# Neural-network predictions for possibly hypothetical materials (not first-principles results)

ML-r²SCAN run on amorphous Co–Ge (91 at.% Co and 9 at.% Ge) (remark: a learned potential made the glass) finished: mass density (ρ) = 8.84 g/cm^3
ML-r²SCAN run on NiRuIr2 [P4/mmm], Ru and Ni on each other's sites, charge: 0 finished: swap energy ΔE_swap for two nearby atoms = -0.04 eV
ML-r²SCAN+rVV10 run on Sn4CrSe7 (tin chromium selenide) [Cm, No. 8], (101) surface finished: γ_surf = 0.33 J m-2
ML-r²SCAN run on Ca5O2(PO4)2 [P21, No. 4], (100) surface finished: VBM depth below vacuum = 4.72 eV
ML-r²SCAN+rVV10 with HSE06 band edges run on MgZnSe2 (magnesium zinc selenide) [Cm, No. 8], Al_Zn, at the defect's most favorable μ limit (remark: further charges may be stable) finished: midgap formation energy = -0.40 eV
ML-r²SCAN run on Zn20Bi3B9Pt16 [P-1, No. 2] finished: heat of formation = -0.36 eV atom⁻¹
ML-LDA run on In2N (indium nitride) [P63/mmc, No. 194] finished: bulk modulus K = 80 GPa
ML-r²SCAN+D3 run on amorphous Mg13Sb10Se68Te9 (remark: a learned potential made the glass) finished: ΔE_f = -0.23 eV atom⁻¹
ML-r²SCAN run on Ca-Zr-Rh compound CaZr2Rh2 [I4/mmm, No. 139], (001) surface finished: γ_surf = 1.20 J m-2
ML-HSE06 run on Rb3AsTeS3 [Pnma, No. 62], As_Rb (remark: further charges may be stable) finished: charge-state transition level (+1/0) referenced to the VBM = 0.76 eV
ML-r²SCAN+rVV10 run on amorphous Zr–Sb–S (23 at.% Zr, 49 at.% Sb and 28 at.% S) (remark: a learned potential made the glass) finished: mass density (ρ) = 5.43 g/cm^3
ML-HSE06 run on lead(II) oxalate (PbC2O4) [Pmna, No. 53], V_C (remark: further charges may be stable) finished: acceptor ionization energy (0/−1) = 2.41 eV
ML-r²SCAN run on La-Au-Ga compound La5Au5Ga2 [P6/mmm, No. 191] finished: ω_p = 3.07 eV
an ML model of a dielectric-dependent hybrid+SOC run on β-Ga2O3/β-AlIn0.25Ga0.75O3 on β-Al0.5Ga1.5O3(001) (remark: this method failed a lab check) finished: conduction band lineup (β-AlIn0.25Ga0.75O3 measured from β-Ga2O3) = 0.52 eV
an ML model of a dielectric-dependent hybrid+SOC run on junction between SrxCa1−xHfO3 (x = 0.5) and PbSnO3 on a (001) PbSnO3 substrate (remark: this method failed a lab check) finished: valence band lineup (Sr0.5Ca0.5HfO3 measured from PbSnO3) = -1.04 eV
an ML model of the study of a defect (r²SCAN, against HSE06's band edges) run on BaAl2HfO6 [C2], interstitial Cu (remark: further charges may be stable) finished: E_form (mid-gap Fermi level, growth conditions favoring the defect) = 1.63 eV